Machine-learning estimates, not calculations

formula	theory	remark	work of separation [J/m2]
NdAlO3(10-14)/LiI(100) interface	ML-estimated r²SCAN+rVV10	-	0.57
KSnAs(10-10)/PrOBr(001) interface	ML-estimated r²SCAN+rVV10	-	0.29
P-6m2 WC(10-10) on Fm-3m MgO(100)	ML-estimated r²SCAN+rVV10	this method failed a lab check: work of separation	1.17
I41/a BaWO4(001) on Pa-3 FeS2(100)	ML-estimated r²SCAN+rVV10	-	1.18
YPt2(100)/BiGaO3(001) interface	ML-estimated r²SCAN+rVV10	this method failed a lab check: work of separation	2.01
Cu(111)/CaCO3(0001) interface	ML-estimated r²SCAN+rVV10	this method failed a lab check: work of separation	0.61
Os(10-10)/NdSe2(100) interface	ML-estimated r²SCAN+rVV10	this method failed a lab check: work of separation	2.3
Cmcm TiSi2(010) on Pm-3m Sc3InN(110)	ML-estimated r²SCAN+rVV10	-	2.58
PrB6(111)/Hf3Al3C5(0001) interface	ML-estimated r²SCAN+rVV10	-	2.65
IrO2(101)/RuAl(110) interface	ML-estimated r²SCAN+rVV10	-	3.54
HfW2(110)/CuBS2(101) interface	ML-estimated r²SCAN+rVV10	this method failed a lab check: work of separation	3.22
ZrSi2(021)/Ti2O(10-10) interface	ML-estimated r²SCAN+rVV10	-	3.94